# Estimates from a network trained on simulations for possibly hypothetical materials

compound & theory & remark & Schottky barrier to the conduction band [eV] \\
\hline
HfN(100)/ML MoS2 & ML-r2SCAN+rVV10 with HSE06 band edges & this method failed a lab check & 0.32 \\
monolayer PtSe2 on Au(100) & ML-r2SCAN+rVV10 with HSE06 band edges & this method failed a lab check & 0.86 \\
Al(110)/ML WSSe (S side down) & ML-r2SCAN+rVV10 with HSE06 band edges & this method failed a lab check & 0.31 \\
monolayer TiS3 on Rh(111) & ML-r2SCAN+rVV10 with HSE06 band edges & this method failed a lab check & 0.21 \\
monolayer PbI2 on Tl(10-10) & ML-r2SCAN+rVV10 with HSE06 band edges & this method failed a lab check & -0.39 \\
Ti3C2Cl2/ML MoSi2N4 & ML-r2SCAN+rVV10 with HSE06 band edges & this method failed a lab check & 1.24 \\
monolayer PbI2 on Nb2CS2 & ML-r2SCAN+rVV10 with HSE06 band edges & this method failed a lab check & 1.57 \\
ZrSiSe/ML BiOCl & ML-r2SCAN+rVV10 with HSE06 band edges & this method failed a lab check & 0.22 \\
VS2/ML α-In2Se3 (tetrahedral In down) & ML-r2SCAN+rVV10 with HSE06 band edges & this method failed a lab check & 1.28 \\
Al(110)/ML PdSe2 & ML-r2SCAN+rVV10 with HSE06 band edges & this method failed a lab check & 0.87 \\
Sn(100)/ML BiOBr & ML-r2SCAN+rVV10 with HSE06 band edges & this method failed a lab check & -0.33 \\
Zr(0001)/ML WSSe (Se side down) & ML-r2SCAN+rVV10 with HSE06 band edges & this method failed a lab check & 0.73 \\
Ti(0001)/ML SnS2 & ML-r2SCAN+rVV10 with HSE06 band edges & this method failed a lab check & 1.11 \\
monolayer WSSe (S side down) on PdTe2 & ML-r2SCAN+rVV10 with HSE06 band edges & this method failed a lab check & 0.77 \\
WSi2(110)/ML MoS2 & ML-r2SCAN+rVV10 with HSE06 band edges & this method failed a lab check & 0.50 \\
monolayer TiS3 on Ni(100) & ML-r2SCAN+rVV10 with HSE06 band edges & this method failed a lab check & 0.11 \\
TiS2/ML WSi2N4 & ML-r2SCAN+rVV10 with HSE06 band edges & this method failed a lab check & 2.38 \\
monolayer WSi2N4 on Pt(110) & ML-r2SCAN+rVV10 with HSE06 band edges & this method failed a lab check & 1.07 \\
monolayer ZrSe2 on Sb(01-12) & ML-r2SCAN+rVV10 with HSE06 band edges & this method failed a lab check & 0.23 \\
NiSi2(110)/ML MoSe2 & ML-r2SCAN+rVV10 with HSE06 band edges & this method failed a lab check & 0.99 \\
Re(10-10)/ML ZrNCl & ML-r2SCAN+rVV10 with HSE06 band edges & this method failed a lab check & 0.10 \\
NbS2/ML phosphorene & ML-r2SCAN+rVV10 with HSE06 band edges & this method failed a lab check & 1.34 \\
monolayer ZrSe2 on Cu(111) & ML-r2SCAN+rVV10 with HSE06 band edges & this method failed a lab check & 0.22 \\
Ta(111)/ML PdS2 & ML-r2SCAN+rVV10 with HSE06 band edges & this method failed a lab check & 1.42 \\